bilayer of Ir6AgTe6 by ML-r2SCAN+rVV10 (remark: this method failed a lab check) -> W_sep 0.590 J m-2
bilayer of GeS2 by ML-r2SCAN+rVV10 (remark: this method failed a lab check) -> W_sep 0.243 J m-2
bilayer Bi3O4 by ML-r2SCAN+rVV10 (remark: this method failed a lab check) -> W_sep 0.402 J m-2
CuBiAs2Se6 bilayer (space group No. 148) by ML-r2SCAN+rVV10 (remark: this method failed a lab check) -> W_sep 0.301 J m-2
bilayer CuC2NH2Br by ML-r2SCAN+rVV10 (remark: this method failed a lab check) -> W_sep 0.269 J m-2
bilayer of AlSiSe3 by ML-r2SCAN+rVV10 (remark: this method failed a lab check) -> W_sep 0.246 J m-2
bilayer of ReTe2 by ML-r2SCAN+rVV10 (remark: this method failed a lab check) -> W_sep 0.338 J m-2
bilayer of PdO2 by ML-r2SCAN+rVV10 (remark: this method failed a lab check) -> W_sep 0.384 J m-2
bilayer of FeI2 by ML-r2SCAN+rVV10 (remark: this method failed a lab check) -> W_sep 0.216 J m-2
bilayer of VSe2Br2 by ML-r2SCAN+rVV10 (remark: this method failed a lab check) -> W_sep 0.229 J m-2
bilayer of Sb2S2O by ML-r2SCAN+rVV10 (remark: this method failed a lab check) -> W_sep 0.352 J m-2
bilayer of Pb3Nb2Te6 by ML-r2SCAN+rVV10 (remark: this method failed a lab check) -> W_sep 0.352 J m-2
bilayer Td-CrTe2 by ML-r2SCAN+rVV10 (remark: this method failed a lab check) -> W_sep 0.509 J m-2
bilayer of BeAl2S4 by ML-r2SCAN+rVV10 (remark: this method failed a lab check) -> W_sep 0.408 J m-2
bilayer of I2BiTe2 by ML-r2SCAN+rVV10 (remark: this method failed a lab check) -> W_sep 0.254 J m-2
bilayer of BiTe2 by ML-r2SCAN+rVV10 (remark: this method failed a lab check) -> W_sep 0.355 J m-2
bilayer of CdSeO3(H2O) by ML-r2SCAN+rVV10 (remark: this method failed a lab check) -> W_sep 0.256 J m-2
bilayer of MgBr2 by ML-r2SCAN+rVV10 (remark: this method failed a lab check) -> W_sep 0.175 J m-2
bilayer of Bi2Te2S by ML-r2SCAN+rVV10 (remark: this method failed a lab check) -> W_sep 0.289 J m-2
bilayer of SnP2S6 by ML-r2SCAN+rVV10 (remark: this method failed a lab check) -> W_sep 0.245 J m-2
NbSe2I2 bilayer (space group No. 12) by ML-r2SCAN+rVV10 (remark: this method failed a lab check) -> W_sep 0.232 J m-2
bilayer of VI3 by ML-r2SCAN+rVV10 (remark: this method failed a lab check) -> W_sep 0.212 J m-2
bilayer of SnSe by ML-r2SCAN+rVV10 (remark: this method failed a lab check) -> W_sep 0.494 J m-2
bilayer of Bi2SeS2 by ML-r2SCAN+rVV10 (remark: this method failed a lab check) -> W_sep 0.273 J m-2